Calculated results with some random noise added

ZnO [P63mc], Ti migration by the interstitial mechanism, wurtzite, charge +4; approximate HSE06 (remark: In r2SCAN a form with the displaced host atom further from the guest, or the host further rearranged, lies up to 0.5 eV below the lowest compact form); migration energy (within the (0 0 1) plane): 1.18 eV
wurtzite AlN, Ca atom occupying an Al site next to a Mg_Al substitution; approximate HSE06; complex binding energy, Ca_Al(0) + Mg_Al(0) → Ca_Al–Mg_Al(0): 0.53 eV
beta-Ga2O3 [C2/m], Ca on the Ga site next to N replacing an O atom; approximate HSE06; binding energy (positive if they attract) (Ca_Ga(-1) + N_O(0) → Ca_Ga–N_O(-1)): -0.48 eV
monoclinic ZrO2, complex of a Ge_Zr substitution and an O_i interstitial; approximate HSE06; +2/+1 level relative to the VBM: 0.89 eV
ZnTe [F-43m], complex of substitutional P on the Te sublattice and P replacing a Te atom; approximate HSE06; charge-neutral pair binding energy: 0.41 eV
2H-MoS2 [P63/mmc], P on S's site next to Ti on Mo's site; approximate HSE06; transition level above valence band (-1/-2): 0.66 eV
diamond cubic Si [Fd-3m], Al substituting for Si adjacent to the S_Si substitutional defect; approximate HSE06; binding energy in the neutral charge state: 2.23 eV
cubic Y2O3, Si_Y-Zr_Y complex; approximate HSE06; transition level for +2/0 relative to the VBM: 3.94 eV
A-La2O3, Sr_La-V_O complex; approximate HSE06; binding energy (positive if they attract) (Sr_La(-1) + v_O(-2) → Sr_La–v_O(-3)): -0.34 eV
4H-SiC, Ge_Si-H_i complex; approximate HSE06; neutral binding energy: 0.15 eV
rock-salt MgO, nearest-neighbor pair of a missing magnesium atom and lithium in place of one magnesium atom; approximate HSE06 (remark: the host may rearrange around Li_Mg–v_Mg(+1)); binding energy for Li_Mg(0) + v_Mg(+1) → Li_Mg–v_Mg(+1): 1.47 eV
α-Al2O3, Ca at an Al site paired with Ca at an Al site; approximate HSE06; -1/-2 level relative to the VBM: 2.18 eV
ZB GaAs, Se substituting for As and a vacant As site on neighbouring sites; approximate HSE06 (remark: Se_As–v_As(-2) can rearrange into a lower defect; Se_As–v_As can rearrange into a lower defect; v_As can rearrange into a lower defect); binding energy (positive if they attract) (Fermi level at the conduction band's bottom): 0.29 eV
BN, S on the N site paired with a N vacancy with charge +2, hexagonal; approximate r2SCAN (remark: The guest and the vacancy have formal charges of one sign, so they may repel, and be kept together only by the definition; At the highest saddle the closed shell isn't the lowest electronic state); migration barrier (in all three dimensions): 5.01 eV
wurtzite GaN, Fe atom occupying a Ga site paired with a vacant N site; approximate HSE06; transition level above valence band (+3/+2): -0.37 eV
hcp Ru, F_int; approximate r2SCAN; migration barrier (along [0 0 1]): 0.1 eV
α-quartz SiO2, magnesium replacing a silicon atom next to a hydrogen atom at an interstitial site; approximate HSE06 (remark: the host may rearrange around Mg_Si–H_i(+2); the host may rearrange around Mg_Si–H_i(+1)); location of ε(+2/+1) above the valence band edge: 0.24 eV
diamond-cubic Ge [Fd-3m], hydrogen interstitial; approximate HSE06; transition level above valence band (+1/-1): 0.62 eV
CuAu-I ordered InGaAs2 [P-4m2], first-neighbour pair formed by Te on the As sublattice and a single Sn atom replacing In, an ordered alloy; approximate HSE06; binding energy for all-neutral constituents: -0.72 eV
o-HfO2 [Pca21], Ta substituting for Hf beside La substituting for Hf; approximate HSE06; binding energy (positive if they attract) (La_Hf(-1) + Ta_Hf(0) → La_Hf–Ta_Hf(-1)): -0.04 eV
BAs [F-43m], interstitial Cl atoms in the -1 charge state, zinc-blende; approximate r2SCAN; energy barrier for diffusion (excluding formation) (in all three dimensions): 1.73 eV
zinc-blende InP, P at an In site paired with Sn at an In site; approximate HSE06; binding energy (Fermi level at the valence band's top): -0.16 eV
rutile GeO2, Si_Ge substitution beside a N atom occupying an O site; approximate HSE06; binding energy for all-neutral constituents: -0.05 eV
zircon (ZrSiO4), first-neighbour pair formed by a single H interstitial and a vacant Si site; approximate HSE06 (remark: v_Si can rearrange into a lower defect); binding energy of the complex formed via v_Si(-4) + H_i(+1) → v_Si–H_i(-3): 3.6 eV